{"compound": "C11H15N3O6Mo", "space_group": "P21", "method": "ML-r2SCAN+rVV10", "estimated VBM–CBM gap [eV]": 3.09}
{"compound": "CoNi4Al5", "space_group": "P4/mmm", "method": "ML-r2SCAN", "estimated VBM–CBM gap [eV]": 0.00}
{"compound": "WNi2Rh3", "space_group": "I4/m", "method": "ML-r2SCAN", "estimated VBM–CBM gap [eV]": 0.00}
{"compound": "CsCaCuCl4", "space_group": "P21/m", "method": "ML-r2SCAN+rVV10", "estimated VBM–CBM gap [eV]": 3.12}
{"compound": "Ti3Cu2Te3Pd13Pt12", "space_group": "Cmc21", "method": "ML-r2SCAN", "estimated VBM–CBM gap [eV]": 0.00}
{"compound": "In4Ag9GeAsRu2", "space_group": "P4mm", "method": "ML-r2SCAN", "estimated VBM–CBM gap [eV]": 0.00}
{"compound": "Zr2Ti2WC5", "space_group": "C2/m", "method": "ML-r2SCAN", "estimated VBM–CBM gap [eV]": 0.00}
{"compound": "Sc6PdAl5", "space_group": "Cmmm", "method": "ML-r2SCAN", "estimated VBM–CBM gap [eV]": 0.00}
{"compound": "Ba8CuHgP6I2", "space_group": "P-1", "method": "ML-r2SCAN+rVV10", "estimated VBM–CBM gap [eV]": 0.32}
{"compound": "Cu7ZnAl4", "space_group": "P-1", "method": "ML-r2SCAN", "estimated VBM–CBM gap [eV]": 0.00}
{"compound": "Cr3N4", "space_group": "P-3m1", "method": "ML-r2SCAN", "estimated VBM–CBM gap [eV]": 0.00}
{"compound": "Ba10Y5Cu15O34", "space_group": "P-1", "method": "ML-r2SCAN", "estimated VBM–CBM gap [eV]": 0.00}